Estimates, from a fitted model

ML-estimated lattice constant c [Å]
trigonal RbAg(SrAs)$_{2}$ (P$\bar{3}$1c) = 13.99
tetragonal Sr$_{3}$BN$_{3}$ (P4/mmm) = 9.05
trigonal As$_{2.92}$Sn$_{0.02}$O$_{0.101}$Te$_{0.909}$Se$_{1.73}$S$_{0.32}$ (P$\bar{3}$m1) = 21.06
hexagonal MgSb$_{2}$Pb$_{3}$O$_{9}$ (P6$_{3}$/mmc) = 11.46
hexagonal V$_{2}$Ge$_{0.74}$As$_{0.26}$C (P6$_{3}$/mmc) = 14.00
tetragonal Ba$_{2}$OSe$_{6}$Si$_{2}$Zn (P$\bar{4}$2$_{1}$m) = 6.91
hexagonal Li$_{3}$Zn$_{2}$Si$_{4}$ (P6$_{3}$/mmc) = 12.21
TbFe₂O₂C (I4/mmm) = 8.34
NaMnF6 (R-3m) = 14.63
In0.24Sb0.024Sn0.136Cu0.6 (P63/mmc) = 10.21
hexagonal Ho$_{6}$In$_{2}$Rh (P$\bar{6}$2m) = 5.91
K3HoP2O8 (P-3m1) = 8.02
hexagonal EuMnSi (P6/mmm) = 5.90
SrC2O2 (I4/mcm) = 11.04
tetragonal Ba$_{4}$Te$_{4}$Sn$_{2}$Br$_{5}$ (I4/m) = 10.62
hexagonal ScGaNi$_{4}$ (P6/mmm) = 4.425